Neural-network predictions for materials that may not exist (not first-principles results).

Formula  Space group  System  Method  Remark  Result
AgAlTi2O6  C2/m  -  ML-r²SCAN  -  estimated VBM–CBM gap 2.25 eV
Mo  Im-3m  dilute Fe solute  ML-r²SCAN  -  solution energy referenced to the solute's elemental chemical potential 0.61 eV
film of bcc Li (110) on cubic PbS (111)  -  -  ML-r²SCAN+rVV10  this method failed a lab check  work of interfacial separation 1.49 J/m^2
Cd$_5$P$_2$I$_4$  Pm, monoclinic  -  ML-r²SCAN+rVV10  -  hole effective mass 0.77 m0
Sr$_3$Ni$_2$Sb$_4$  C2/m, monoclinic  -  ML-r²SCAN+rVV10  -  estimated VBM–CBM gap 0.00 eV
HfPd$_3$  I4/mmm, tetragonal  -  ML-r²SCAN  -  bulk resistivity at room temperature 8.9 μΩ-cm
interface of Sr$_{0.5}$Pb$_{0.5}$Sn$_{0.75}$Ti$_{0.25}$O$_3$ with KNbO$_3$, pseudomorphic on Ba$_{0.5}$Sr$_{0.5}$TiO$_3$(001)  -  -  an ML model of a dielectric-dependent hybrid+SOC  this method failed a lab check  conduction band discontinuity ΔE$_c$ (positive if higher in KNbO$_3$) -1.73 eV
cubic ScN (100) grown on c-BN (100), lattice match 2  -  -  ML-r²SCAN+rVV10 with HSE06 band edges  -  valence band discontinuity ΔE$_v$ (positive if higher in ScN) 0.52 eV
Ir (111) on top of YOF (0001) (rhombohedral oxyfluoride type)  -  -  ML-r²SCAN+rVV10 with HSE06 band edges  -  n-type Schottky barrier 4.00 eV
In0.1875Al0.8125As0.875Sb0.125/MgS0.0625Se0.9375 on In0.25Al0.75As(001)  -  -  ML-HSE06+SOC  this method failed a lab check  valence band discontinuity ΔE$_v$ (positive if higher in In$_{0.1875}$Al$_{0.8125}$As$_{0.875}$Sb$_{0.125}$) 1.78 eV
melt-quenched amorphous Zr–Hf–Ti–O (27 at.% Zr, 4 at.% Hf, 2.3 at.% Ti and 66.7 at.% O)  -  -  ML-r²SCAN+rVV10  a learned potential made the glass  formation energy E$_f$ -3.66 eV per atom
Pm-3m BaNbO3(100) on P-3m1 La2O2S(0001)  -  -  ML-r²SCAN+rVV10 with HSE06 band edges  this method failed a lab check  n-type Schottky barrier 0.75 eV
tetragonal Bi$_2$O$_2$Te (101) grown on tetragonal Bi$_2$O$_2$Se (101)  -  -  ML-r²SCAN+rVV10 with HSE06 band edges  -  valence band discontinuity ΔE$_v$ (positive if higher in Bi$_2$O$_2$Te) 0.73 eV
palmierite-type Ba$_3$P$_2$O$_8$ (01$\bar{1}$5) grown on orthorhombic AlTaO$_4$ (010), lattice match 2  -  -  ML-r²SCAN+rVV10 with HSE06 band edges  -  valence band discontinuity ΔE$_v$ (positive if higher in Ba$_3$P$_2$O$_8$) -0.66 eV
Sr$_5$BiB$_3$F$_{22}$  C2/m, monoclinic  -  ML-r²SCAN+rVV10  -  static dielectric constant ε$_0$ 8.8
amorphous Sn27Sr8S17Te48  -  -  ML-r²SCAN  a learned potential made the glass  low-frequency dielectric constant 31.2
Ni$_2$Ga$_3$ on top of AlGaN$_2$ (10$\bar{1}$0)  -  -  ML-r²SCAN  -  interfacial energy 1.87 J/m^2
Pnma Ru2Si(010) on R-3m CsICl2(01-12), fit 2  -  -  ML-r²SCAN+rVV10 with HSE06 band edges  this method failed a lab check  n-type Schottky barrier 1.95 eV
cubic V$_3$Sn (100)/monoclinic Y$_2$Si$_2$O$_7$ (010) stack  -  -  ML-r²SCAN+rVV10 with HSE06 band edges  this method failed a lab check  n-type Schottky barrier 2.00 eV
melt-quenched amorphous Si–Ge–Ca–O (20.8 at.% Si, 10 at.% Ge, 3.8 at.% Ca and 65.4 at.% O)  -  -  ML-r²SCAN+rVV10  a learned potential made the glass  formation energy E$_f$ -2.63 eV per atom
ReCo on amorphous SiO2  -  -  ML-r²SCAN  a learned potential made the glass  work per unit area to separate the interface without relaxation 1.10 J/m^2
amorphous Si66Al27Y7 oxynitride with 35% N  -  -  ML-r²SCAN+rVV10  a learned potential made the glass  density 3.00 g/cm³
Sn (100) on top of SiC (110) (zinc blende structure)  -  -  ML-r²SCAN+rVV10  this method failed a lab check  work of separation (WoS) 1.77 J/m^2
Na$_4$C$_4$Bi  R$\bar{3}$m, rhombohedral  -  ML-r²SCAN  -  compression modulus 40.3 GPa
Ca2PN3  Cmce  (131) surface  ML-r²SCAN  -  VBM depth below vacuum 3.29 eV
SrPbHf$_2$O$_6$  R3, rhombohedral  (0001) surface plane  ML-r²SCAN  -  surface energy per unit area 0.87 J/m^2
Y$_2$FeLuO$_6$  P31m, trigonal  -  ML-r²SCAN  -  formation energy per atom -3.33 eV per atom
amorphous Ni75Pd20Al5 oxide  -  -  ML-r²SCAN with HSE06's shift  a learned potential made the glass; this method failed a lab check  estimated E$_{Tauc}$ 3.30 eV
Ba$_2$NbN$_3$  C2/c, monoclinic  Ba and Nb on each other's sites, charge: 0  ML-r²SCAN  -  swap energy ΔE$_{swap}$ for two nearby atoms 4.36 eV
Li$_4$MgN$_2$  R$\bar{3}$m, rhombohedral  -  ML-HSE06  -  estimated VBM–CBM gap 2.66 eV
Eu$_2$MgReS$_3$O$_3$  P2$_1$/c, monoclinic  -  ML-r²SCAN  -  estimated VBM–CBM gap 0.00 eV
Si$_3$Ge–Lu$_2$O$_3$ interface  -  -  ML-r²SCAN with hybrid band edges  a learned potential made the glass; this method failed a lab check  conduction band discontinuity ΔE$_c$ (positive if higher in Lu$_2$O$_3$) 1.92 eV